# Predictions of a model fitted to DFT for possibly hypothetical materials

ML-r2SCAN+rVV10 run on R3m InGaZnO4(11-20) on P42/mnm TiO2(101), fit 2 (remark: this method failed a lab check) finished: work per unit area to separate the interface into two free surfaces = 1.2 J m-2
ML-r2SCAN+rVV10 run on Pbam Ti9Se2(010) on Fm-3m SnTe(100), fit 2 (remark: this method failed a lab check) finished: work per unit area to separate the interface into two free surfaces = 1.4 J m-2
ML-r2SCAN+rVV10 run on LiF(100) (Fm-3m) on a MoO3(100) (Pnma) substrate (remark: this method failed a lab check) finished: work per unit area to separate the interface into two free surfaces = 0.2 J m-2
ML-r2SCAN+rVV10 run on ZrSiS(001) (P4/nmm) on a Ni3S2(10-11) (R32) substrate (remark: this method failed a lab check) finished: work per unit area to separate the interface into two free surfaces = 0.7 J m-2
ML-r2SCAN+rVV10 run on Pr(0001) (P6_3/mmc) on a Nb4O5(201) (P4_2/nmc) substrate (remark: this method failed a lab check) finished: work per unit area to separate the interface into two free surfaces = 2.5 J m-2
ML-r2SCAN+rVV10 run on Ti2O3(0001) (R-3c) on a BP(100) (F-43m) substrate (remark: this method failed a lab check) finished: work per unit area to separate the interface into two free surfaces = 2.2 J m-2
ML-r2SCAN+rVV10 run on Fm-3m NaF(100) on Pm-3m Mg3NF3(100) (remark: this method failed a lab check) finished: work per unit area to separate the interface into two free surfaces = 0.8 J m-2
ML-r2SCAN+rVV10 run on YP(100) (Fm-3m) on a La2SiO5(100) (P2_1/c) substrate (remark: this method failed a lab check) finished: work per unit area to separate the interface into two free surfaces = 0.9 J m-2